# A fitted model's guesses

We ran ML-r²SCAN+rVV10 on a neutral Se vacancy in Mg2SSe [P-6m2] (Se-rich) and found that its defect formation energy is 4.57 eV.

When VBiAsO6 [P42nm, #102] is calculated with ML-r²SCAN+U, the mean electron mass is 2.00 m_e.

When CoY2S4 [Fd-3m] is calculated with ML-r²SCAN, the mean linear thermal expansion at 300 K is 8.1 ppm/K.

We ran ML-r²SCAN on BeSn2H10C10N4 [R3, #146] (at 300 K) and found that its isotopically pure lattice thermal conductivity is 1.58 W/(m K).

When Ni at the Sn position in tin sulfide SnS2 [R-3m, #166] is calculated with ML-DD-RSH-CAM (remark: further charges may be stable), the transition level above valence band (+1/0) is 0.21 eV.

When Rh at the Al position in aluminum oxide Al2O3 [C2/m, #12] is calculated with ML-PBE0 (remark: further charges may be stable), the transition level above valence band (+1/0) is 1.58 eV.

We ran ML-r²SCAN on the dilute limit of Al doping in fcc Co and found that its heat of solution from its element is -0.96 eV.

When Sn and Sc on each other's sites in ScV6Sn4 [R-3m] (charge: 0) is calculated with ML-r²SCAN, the energy to exchange two nearby atoms is 1.70 eV.

When GaAs/Al0.6875Ga0.3125As0.8125Sb0.1875 on ZnSe0.9375Te0.0625(001) is calculated with ML-HSE06+SOC (remark: this method failed a lab check), the electron barrier from the first layer into the second is 0.26 eV.

When intermetallic Ba3NiZn2 [Cmcm, #63] is calculated with ML-r²SCAN, the plasma frequency is 2.23 eV.

When CrMnGeO6 [P42nm, #102] is calculated with ML-HSE, the electronic permittivity is 6.52.

We ran ML-r²SCAN+rVV10 on the titanium tin molybdenum oxide TiSnMoO7 [P21/c, #14] and found that its shear modulus is 59 GPa.

When OsSnMn3LuYb (11-20) [P-6m2, #187] is calculated with ML-r²SCAN, the work function is 3.60 eV.

When Sn at the Y position in strontium yttrium rhodium oxide Sr3YRhO6 [R-3c, #167] is calculated with ML-r²SCAN with HSE06 band edges (remark: further charges may be stable), the transition level above valence band (+1/0) is 2.35 eV.

When C at the N position in Sr2PO3N [Pnma, #62] is calculated with ML-HSE (remark: further charges may be stable), the transition level above valence band (0/-1) is 2.22 eV.

We ran an ML model of the study of adsorption in HSE06 (starting from r²SCAN's structures) on the (010) surface of titanium tungsten silicide TiWSi4 [F222, #22] and found that its adsorption energy of H by HSE06 is -0.42 eV.